{"formula": "AuAl2(111)/single-layer MoSi2N4 contact", "xc": "ML-r2SCAN+rVV10", "unrelaxed work of separation W_sep [J/m2]": 0.30}
{"formula": "Co1 Cr1 Cu1 O6", "sg": "P21, #4", "xc": "ML-r2SCAN meta-GGA", "estimated bandgap [eV]": 0.32}
{"formula": "AlSb(100) (F-43m) on top of SiB3(100) (Imma), lattice match 4", "xc": "ML-r2SCAN+rVV10", "remark": "this method failed a lab check", "separation work [J/m2]": 2.46}
{"formula": "Ba1 Ca1 O7 Ta2(011)", "sg": "Immm, #71", "case": "from the bulk band edges", "xc": "ML-HSE06 hybrid DFT", "VBM depth below vacuum [eV]": 7.11}